Within ML-r2SCAN, In₃ZnBi₄ (P2/m) is found to have a g(EF) of 0.44 per eV per atom.